# Machine-learning estimates for known or invented materials (not calculations)

ML-DFT (r2SCAN) run on Rb3Li3CdCoMnSe6 (C2/m) (remark: without LO-TO splitting) finished: top zone-centre optical mode = 381 1/cm
ML-DFT (r2SCAN) run on CdBeGe2P4 (I-4) (remark: without LO-TO splitting) finished: top zone-centre optical mode = 503 1/cm
ML-DFT (r2SCAN) run on ordered In0.75Al0.25P (I-42m) (remark: without LO-TO splitting) finished: top zone-centre optical mode = 403 1/cm
ML-r2SCAN+rVV10 run on FeAsTe (P21) (remark: without LO-TO splitting) finished: top zone-centre optical mode = 319 1/cm
ML-DFT (r2SCAN) run on MgZrSiO5 (Cc) (remark: without LO-TO splitting) finished: top zone-centre optical mode = 1007 1/cm
ML-DFT (r2SCAN) run on silver manganese sulfide (AgMnS2) (R3m) (remark: without LO-TO splitting) finished: top zone-centre optical mode = 334 1/cm
ML-r2SCAN+rVV10 run on indium lead chloride (In3Pb2Cl8) (P-1) (remark: without LO-TO splitting) finished: top zone-centre optical mode = 241 1/cm
ML-DFT (r2SCAN) run on Zr9Ti3Fe3CoW24 (I-4m2) (remark: without LO-TO splitting) finished: top zone-centre optical mode = 329 1/cm
ML-DFT (r2SCAN) run on FeY intermetallic (P6/mmm) (remark: without LO-TO splitting) finished: top zone-centre optical mode = 222 1/cm
ML-DFT (r2SCAN) run on palladium tin oxide (Pd2Sn3O10) (Cmm2) (remark: without LO-TO splitting) finished: top zone-centre optical mode = 757 1/cm
ML-hybrid DFT (HSE06) run on cesium scandium tantalum oxide (CsSc2TaO6) (I41/a) (remark: without LO-TO splitting) finished: top zone-centre optical mode = 844 1/cm
ML-DFT (r2SCAN) run on Au2CaPtO6 (R-3) (remark: without LO-TO splitting) finished: top zone-centre optical mode = 657 1/cm